Estimates, from a fitted model

Columns: ML-estimated bulk modulus [GPa]; ML-estimated hardness H [GPa]; ML-estimated thermal conductivity [W/(m K)]; ML-estimated heat of formation [eV/atom]
HfInTe: 90 2.89 13.1 -0.65
Na₃O: 22 0.78 71 -0.99
NdV₂: 75 2.61 7.9 0.08
ScTi: 73 1.41 20.0 -0.08
Eu₀.₀₅La₀.₉₅As (space group Fm-3m, No. 225): 80 3.90 2.38 -1.68
Li2SbN4: 45 3.05 4.61 -0.08
Mn₀.₇₆Zn₀.₂₄TiO₃: 180 7.3 2.69 -2.81
ScCoO₃: 220 14.2 7.3 -2.59
BO: 43 12.3 64 -2.08
LaGe2: 71 2.89 13.7 -0.71
GaBi₇As₂O₁₅: 64 3.46 0.97 -1.40
ZrTiInN: 160 3.96 19.4 -1.16
Cu₆P: 130 4.04 37.3 -0.08
HfO₀.₉₂Se₁.₀₈: 120 5.6 4.03 -2.59
Sr₄Nb₂O₉: 100 5.8 2.29 -3.19
La0.75Pr0.25CoO3: 160 10.2 3.35 -2.57
Sb₀.₃S₀.₂Pb₀.₇In₀.₈: 44 1.22 0.74 -0.16
Mn₀.₉₇₆Fe₀.₀₁₁Ca₀.₀₀₃Mg₀.₀₁C₀.₉₉₁O₃: 110 2.43 4.55 -1.85
B₆Sb: 150 24.1 47.7 -0.11
Tb₀.₂₅Dy₀.₇₅: 40 0.55 7.9 -0.06
Zr3FeO: 150 8.4 6.6 -1.28
HfBO₃: 190 13.4 12.0 -3.28
Ir₀.₉Pt₀.₁Te₂: 80 2.42 7.5 -0.31
RbFe4Sb12: 80 4.05 1.86 -0.13
MnGeAu: 90 2.83 10.2 -0.14
Si3As4: 52 6.0 9.1 -0.12
EuNiSi3: 100 7.3 19.8 -0.60
ZrSe: 120 4.58 6.3 -1.45
GeMo₂C: 240 4.90 25.9 -0.16
SiSnSe: 50 2.00 6.2 -0.29
Eu₀.₈₅Ba₀.₁₅S: 57 2.53 1.97 -2.45
MgCr6Ge6: 120 6.0 2.67 -0.13